compound	method	remark	density [g/cm³]
non-crystalline Sn0.7Si0.23Ga0.07Ox	ML-r²SCAN+rVV10	a learned potential made the glass	5.5
amorphous W70Sr25C5 oxide	ML-r²SCAN+rVV10	a learned potential made the glass	5.5
non-crystalline Zn0.73In0.14Te0.13Ox	ML-r²SCAN+rVV10	a learned potential made the glass	5.8
non-crystalline Bi0.8Nb0.12Y0.08Ox	ML-r²SCAN+rVV10	a learned potential made the glass	7.8
non-crystalline Hf0.5Sr0.28Al0.22Ox	ML-r²SCAN+rVV10	a learned potential made the glass	6.7
non-crystalline aluminum magnesium oxynitride (Al0.81Mg0.19O0.673N0.488)	ML-r²SCAN+rVV10	a learned potential made the glass	3.0
amorphous Si92P8 oxynitride with 33% N	ML-r²SCAN+rVV10	a learned potential made the glass	2.6
amorphous Zn61Ge17Lu12Ni10 oxide	ML-r²SCAN+rVV10	a learned potential made the glass	6.0
non-crystalline Te0.68B0.2Ge0.12	ML-r²SCAN+rVV10	a learned potential made the glass	5.1
amorphous Ni64Bi36 oxide	ML-r²SCAN+rVV10	a learned potential made the glass	7.5
a-Hf0.5Si0.19Ta0.18Zr0.13	ML-r2SCAN meta-GGA	a learned potential made the glass	12.0
amorphous Co60P24Ta16	ML-r2SCAN meta-GGA	a learned potential made the glass	10.1